Calculated results with some random noise added

α-quartz SiO2, Mg on Si's site next to S on O's site | approximate HSE06 (remark: Mg_Si–S_O(+3) has rearranged away from the named sites; Mg_Si–S_O(+3) may not be converged; the host may rearrange around Mg_Si–S_O(+3); the host may rearrange around Mg_Si(+1); a lower state of Mg_Si(+1) may be missing; S_O(+2) may not be converged; the host may rearrange around S_O(+2)) | binding energy (positive if they attract) (Mg_Si(+1) + S_O(+2) → Mg_Si–S_O(+3)): 7.25 eV
rhombohedral LaAlO3 (R-3c), complex of F substituting for O and Mg at an Al site | approximate HSE06 | +2/+1 thermodynamic level (from VBM): 0.2 eV
alpha-SnO (P4/nmm), complex of F at an O site and F on the O site | approximate HSE06 | fixed-charge binding energy (q = +2): -0.06 eV
hcp Co, N interstitial | approximate r2SCAN | energy barrier for diffusion (excluding formation) (within the (0 0 1) plane): 0.64 eV
zinc-blende SiGe (F-43m), Sn replacing a Ge atom beside Sb replacing a Si atom, an ordered alloy | approximate HSE06 (remark: Sn_Ge(0) can rearrange into a lower defect) | Fermi-level-dependent binding energy at mid-gap: 0.17 eV
hexagonal La2O3 (P-3m1), F_O substitution next to a strontium atom occupying a lanthanum site | approximate HSE06 | binding energy (positive if they attract) (Fermi level at mid-gap): 0.45 eV
silicon, Ge on Si's site next to Sn on Si's site | approximate HSE06 | binding energy (positive if they attract) (between neutral defects): 0.13 eV
3C-SiC (F-43m), B on C's site next to B on Si's site | approximate HSE06 | charge-conserving binding energy for B_C(0) + B_Si(-1) → B_C–B_Si(-1): 0.47 eV
bulk 2H-WSe2, diffusing Co interstitials in charge state +1, unpaired electrons: 2 | approximate r2SCAN | kinetic barrier to long-range diffusion (within the (0 0 1) plane): 0.55 eV
Sc2O3, Ge on interstitial sites with charge +4, bixbyite | approximate r2SCAN | long-range migration barrier (in all three dimensions): 1.8 eV
Ag (Fm-3m), vacancy-assisted Nb on Ag sites (with V_Ag), fcc | approximate r2SCAN | migration barrier (in all three dimensions): 0.32 eV
monoclinic HfO2, nearest-neighbour pair of interstitial O and interstitial O | approximate HSE06 (remark: O_i–O_i(0) is lower with its parts further apart) | binding energy (positive if they attract) (O_i(0) + O_i(0) → O_i–O_i(0)): -0.24 eV